{"formula": "1L-PtTe2 supported on Pt(100)", "xc": "ML-r²SCAN+rVV10", "unrelaxed interfacial cleavage energy [J/m2]": 2.09}
{"formula": "1L-GeSe supported on TiTe2", "xc": "ML-r²SCAN+rVV10", "unrelaxed interfacial cleavage energy [J/m2]": 0.33}